Estimates for ideal, clean interfaces

Crystal, Theory, Remark, Work of separation [J/m²]
Sb2Te(0001) (P-3m1)/Mo(111) (Im-3m), estimated r2SCAN+rVV10, -, 2.91
HfRu(110) (Pm-3m)/AgAlTe2(101) (I-42d), estimated r2SCAN+rVV10, this method failed a lab check: work of separation, 2.03
TaN(100) (Fm-3m)/InAs(110) (F-43m), estimated r2SCAN+rVV10, this method failed a lab check: work of separation, 1.22
BiTaO4(100) (Pnna)/ZnRh2O4(111) (Fd-3m), estimated r2SCAN+rVV10, -, 1.75
Sb2Te(0001) (P-3m1)/Ar(100) (Fm-3m), estimated r2SCAN+rVV10, this method failed a lab check: work of separation, 0.14
Rh(001) on W-ended W2B(001) (CuAl2 structure), estimated r2SCAN+rVV10, "this method has passed no lab check, and failed one on pairs that react", 6.66
Pm-3m PrCd(100) on I4/mmm Sr4P2O(001), estimated r2SCAN+rVV10, this method failed a lab check: work of separation, 1.07
HgIn(01-12) (R-3m)/Pt3Ge(101) (I4/mcm), estimated r2SCAN+rVV10, -, 2.25
P63/mmc Mo2GaC(0001) on Fd-3m LiZn(100), estimated r2SCAN+rVV10, -, 3.05
Cu(110) (Fm-3m)/Si2N2O(110) (Cmc21), estimated r2SCAN+rVV10, this method failed a lab check: work of separation, 1.7
LiF(100) (Fm-3m)/GeS(100) (Pnma), estimated r2SCAN+rVV10, -, 0.32
MgAl2C2(10-11) (P-3m1)/MgWO4(010) (P2/c), estimated r2SCAN+rVV10, -, 1.12
I4/mmm NbPd3(101) on Imm2 Cu2GeTe3(010), estimated r2SCAN+rVV10, -, 2.6
PtIn2(111) (Fm-3m)/AlInP2(100) (P-4m2) [zincblende (110)], estimated r2SCAN+rVV10, this method failed a lab check: work of separation, 1.07
Pmmn CuTe(001) on C2/m CuAl(10-1), estimated r2SCAN+rVV10, -, 0.86
ZrB12(100) (Fm-3m)/ZrMo2(110) (Fd-3m), estimated r2SCAN+rVV10, -, 5.09